Surrogate-model predictions

4H-silicon carbide, complex formed by a vanadium interstitial defect and a Pt dopant on a C site by estimated DFT-HSE06 → binding energy (Pt(C) (q = 0) + vanadiumᵢ (q = +1) ⇌ (Pt(C)–vanadiumᵢ) (q = +1), energy cost of separating the pair) 1.87 eV
α-Al2O3, N atom occupying an O site next to a K atom at an interstitial site by ML-estimated HSE06 → Fermi-level-dependent binding energy at the conduction band's bottom 0.13 eV
HfO2 in Pca21, substitutional Na on the Hf sublattice next to a Na_i interstitial by ML-predicted HSE06 → reaction energy gain for Na_Hf(-3) + Na_i(+1) → Na_Hf–Na_i(-2) 1.15 eV
wurtzite AlN, Li on Al's site next to Te on N's site by ML-predicted HSE06 → pair binding energy for a Fermi level at the conduction band's bottom 1.93 eV
monoclinic ZrO2, nearest-neighbour configuration of interstitial F and C at a site normally held by Zr by surrogate HSE06 (remark: shallow levels aren't counted) → transition level above valence band (-1/-3) 4.4 eV
wurtzite GaN, Mn on the Ga site next to a Si_N substitution by estimated HSE06 → complex binding energy for total charge +4 1.49 eV
diamond cubic Si, Cl_i-Mn_i pair by estimated HSE06 → binding energy for E_F pinned at mid-gap 0.6 eV